{"formula": "Mo3Rh5", "sg": "Fd-3m", "xc": "ML-r2SCAN", "interband ε2 (0.5 eV)": 172}